Within ML-r²SCAN+rVV10 with HSE06 band edges, a Ca vacancy (V_Ca) in CaHgSe2 (Pmc21, No. 26) (growth conditions giving the lowest defect formation energy) (remark: further charges may be stable) is found to have a formation energy with the Fermi level at midgap of 1.47 eV.
Within an ML model of the study of a defect (r²SCAN, against HSE06's band edges), Au on the Al site (Au_Al) in AlO6Ta2 (Cmmm, No. 65) (remark: further charges may be stable) is found to have a defect formation energy for a midgap Fermi level, minimized over the allowed atomic chemical potentials of 2.20 eV.
Within an ML model of the study of a defect (r²SCAN, against HSE06's band edges), Sn on the Cu site (Sn_Cu) in Cu2ScSe3SiTe (Cm, No. 8) (remark: further charges may be stable) is found to have a defect formation energy for a midgap Fermi level, minimized over the allowed atomic chemical potentials of 1.87 eV.
Be on the Al site (Be_Al) in aluminum oxide (R-3c, No. 167) was studied in an ML model of the study of a defect (r²SCAN, against HSE06's band edges, with one trapped carrier's self-interaction removed) (remark: further charges may be stable), where its defect formation energy for a midgap Fermi level, minimized over the allowed atomic chemical potentials equals 0.46 eV.
A Cu interstitial (Cu_i) in copper gallium sulfide (I-42d, No. 122) (growth conditions giving the lowest defect formation energy) was studied in ML-r²SCAN with HSE06 band edges (remark: further charges may be stable), where its formation energy with the Fermi level at midgap equals 1.78 eV.
Within ML-r²SCAN with HSE06 band edges, vanadium on the Ca site in calcium magnesium carbonate (R-3, No. 148) (growth conditions giving the lowest defect formation energy) (remark: further charges may be stable) is found to have a formation energy with the Fermi level at midgap of 1.14 eV.
Within ML-r²SCAN with HSE06 band edges, Cu on the Zn site (Cu_Zn) in CaSSeZn (C2, No. 5) (growth conditions giving the lowest defect formation energy) (remark: further charges may be stable) is found to have a formation energy with the Fermi level at midgap of 0.29 eV.
Ag on the Sr site (Ag_Sr) in InSb4ScSr3 (Cm, No. 8) (growth conditions giving the lowest defect formation energy) was studied in ML-r²SCAN with HSE06 band edges (remark: further charges may be stable), where its formation energy with the Fermi level at midgap equals 1.12 eV.